Q: What does ML-r2SCAN+rVV10 with HSE06 band edges give for the HfSiO4 (101)–Be (0001) interface?
A: The n-SBH is 3.92 eV.

Q: What does ML-r2SCAN+rVV10 give for Na6Sc2Ga2Cu12S15 (space group P2, No. 3)?
A: The E_form is -0.88 eV per atom.